Estimates, from a fitted model

# ML-estimated κ_L [W/(m K)]; ML-estimated bulk modulus [GPa]; ML-estimated highest optical phonon frequency [cm⁻¹]; ML-estimated formation enthalpy [eV/atom]
copper mercury manganese telluride Cu2HgMnTe4: 1.4, 48, 210, -0.23
CaP2Cu2: 3.1, 90, 355, -0.68
LiCrSe2: 2.0, 52, 311, -1.0
silver copper bismuth sulfide Ag0.007Cu0.003Bi2S3: 1.0, 37, 296, -0.30
tetragonal silver beryllium arsenide AgBeAs (P4/nmm, no. 129): 2.7, 90, 432, -0.10
rhombohedral cesium aluminum selenide Cs2Al12Se19 (R-3, no. 148): 1.4, 24, 459, -1.2
PtSb0.114Mg0.456Bi1.35: 1.1, 100, 221, -0.40
C3Rb3S10: 0.9, 13, 1206, -0.49